compound, functional, remark, work of separation [J/m²]
rhombohedral RbYS2 (10-14)/hexagonal BN (0001) junction, ML-r2SCAN+rVV10, this method failed a lab check, 0.33